Estimates for ideal, clean interfaces

[ML-r²SCAN+rVV10] P4/mmm FeNi(100) on F-43m GaN(110) (remark: this method failed a lab check: work of separation): work of separation = 2.3 J/m²
[ML-r²SCAN+rVV10] LuRh₂(100) covered by bcc W(100): work of separation = 5.3 J/m²
[ML-r²SCAN+rVV10] Ba(110) on Sr-terminated SrHfO₃(010) (remark: this method failed a lab check: a work of adhesion's change between two substrates): work of separation = 0.8 J/m²
[ML-r²SCAN+rVV10] Ba₂PbO₄(001) covered by FeSi(100): work of separation = 2.3 J/m²
[ML-r²SCAN+rVV10] P63/mmc Hf(10-10) on Pm-3m TiRe(110): work of separation = 4.6 J/m²
[ML-r²SCAN+rVV10] MgTa₂O₆(100) covered by SiO₂(101) (I4̄2d): work of separation = 2.8 J/m²
[ML-r²SCAN+rVV10] Os(101̄0) covered by ThGe(100): work of separation = 4.3 J/m²
[ML-r²SCAN+rVV10] GaSb(110) covered by CaTiO₃(001): work of separation = 0.4 J/m²
[ML-r²SCAN+rVV10] hexagonal Co(0001) covered by Ti₂GaN(101̄0): work of separation = 2.5 J/m²
[ML-r²SCAN+rVV10] Bi₂Te₃(0001) covered by BaAg₅(101̄0) (remark: this method failed a lab check: work of separation): work of separation = 0.9 J/m²
[ML-r²SCAN+rVV10] P6222 TaGe2(0001) on Fm-3m Au(100): work of separation = 2.5 J/m²
[ML-r²SCAN+rVV10] Ta₅N₆(0001) covered by TbZn(110): work of separation = 2.9 J/m²
[ML-r²SCAN+rVV10] BiPO₄(101̄0) covered by RbCl(110): work of separation = 0.6 J/m²
[ML-r²SCAN+rVV10] I4/mcm Ir3Si(001) on F-43m ZnS(110) (remark: this method failed a lab check: work of separation): work of separation = 1.8 J/m²
[ML-r²SCAN+rVV10] Pt(111) covered by TiAl₃(112): work of separation = 5.4 J/m²
[ML-r²SCAN+rVV10] LaMg(111) covered by Ti(0001): work of separation = 2.6 J/m²
[ML-r²SCAN+rVV10] SnTe(111) covered by TlF₃(101): work of separation = 1.9 J/m²
[ML-r²SCAN+rVV10] Ca₃SnO(110) covered by NiAl(110) (remark: this method failed a lab check: work of separation): work of separation = 1.3 J/m²
[ML-r²SCAN+rVV10] ZnF₂(100) covered by OsAl₂(001): work of separation = 2.1 J/m²
[ML-r²SCAN+rVV10] V(110) covered by Cr₅B₃(101): work of separation = 5.9 J/m²
[ML-r²SCAN+rVV10] SrCaGe(100) covered by AlF₃(011̄2): work of separation = 0.8 J/m²
[ML-r²SCAN+rVV10] TbTe(100) covered by MgAu(100): work of separation = 1.3 J/m²
[ML-r²SCAN+rVV10] Ta₅N₆(0001) covered by TmMg(100): work of separation = 3.2 J/m²
[ML-r²SCAN+rVV10] YCo₅(0001) covered by ScSb(100): work of separation = 2.6 J/m²